Estimates for ideal, clean interfaces

formula & method & remark & work of separation [J/m^2] \\
\hline
Fm-3m Al(110) on I4/mmm WSi2(101) & estimated r2SCAN+rVV10 & - & 2.24 \\
trigonal Ti$_{2}$O(01$\bar{1}$1)/chalcopyrite CuBS$_{2}$(110) & estimated r2SCAN+rVV10 & this method failed a lab check: work of separation & 2.1 \\
Fm-3m RbF(100) on I4/mcm TlInSe2(110) & estimated r2SCAN+rVV10 & - & 0.24 \\
tetragonal MoSi$_{2}$(001)/cubic MgTe$_{2}$(100) & estimated r2SCAN+rVV10 & this method failed a lab check: work of separation & 0.83 \\
Pm-3m YbPd(110) on Fm-3m Ag(100) & estimated r2SCAN+rVV10 & - & 2.29 \\
cubic ScSe(100)/orthorhombic PtGe(001) & estimated r2SCAN+rVV10 & - & 1.63 \\
orthorhombic PdGe(101)/rhombohedral RbTmO$_{2}$(10$\bar{1}$1) & estimated r2SCAN+rVV10 & this method failed a lab check: work of separation & 0.63 \\
cubic YP(100)/cubic InSb(100) & estimated r2SCAN+rVV10 & this method failed a lab check: work of separation & 0.68 \\
cubic YPt$_{3}$(100)/hexagonal Zr(10$\bar{1}$1) & estimated r2SCAN+rVV10 & - & 5.61 \\
trigonal TiS$_{2}$(0001)/zircon-type ZrSiO$_{4}$(100) & estimated r2SCAN+rVV10 & - & 0.32 \\
P63mc MgTe(11-20) on Fm-3m Cs2TeBr6(100) & estimated r2SCAN+rVV10 & - & 0.23 \\
TiSi$_{2}$(010) (C54 type) covered by Rh(001) & estimated r2SCAN+rVV10 & this method has passed no lab check, and failed one on pairs that react & 5.27 \\
rock-salt LaBi(100)/cubic CoSi$_{2}$(111) & estimated r2SCAN+rVV10 & - & 1.58 \\
rhombohedral TlErS$_{2}$(0001)/A-type Nd$_{2}$O$_{3}$(01$\bar{1}$1) & estimated r2SCAN+rVV10 & - & 0.45 \\
Ti-terminated 211 MAX-structured Ti$_{2}$AlC(0001) covered by Pd(001) & estimated r2SCAN+rVV10 & this method has passed no lab check, and failed one on pairs that react & 5.84 \\
CrB-type TaB(001)/rhombohedral Sb(0001) & estimated r2SCAN+rVV10 & - & 1.91 \\
Pnma Ni3B(010) on Fm-3m CaF2(111) & estimated r2SCAN+rVV10 & this method failed a lab check: work of separation & 0.87 \\
fcc Ni(100)/hexagonal MoSe$_{2}$(0001) & estimated r2SCAN+rVV10 & this method failed a lab check: work of separation & 1.52 \\
Fm-3m NaI(110) on I-42d CuGaSe2(110) & estimated r2SCAN+rVV10 & - & 0.29 \\
rhombohedral Y$_{2}$C(0001)/cubic InSb(110) & estimated r2SCAN+rVV10 & this method failed a lab check: work of separation & 1.9 \\
tetragonal TiAl(001)/NaTl-type LiGa(110) & estimated r2SCAN+rVV10 & - & 2.82 \\
TiSi$_{2}$(111) (C54 type) covered by Ir(001) & estimated r2SCAN+rVV10 & this method has passed no lab check, and failed one on pairs that react & 5.14 \\
fcc Cu(100)/rhombohedral InF$_{3}$(01$\bar{1}$2) & estimated r2SCAN+rVV10 & this method failed a lab check: work of separation & 1.04 \\
Al3Sc(111) on SrO-ended SrTiO3(001) (cubic perovskite structure) & estimated r2SCAN+rVV10 & this method failed a lab check: a work of adhesion's change between two substrates & 0.89 \\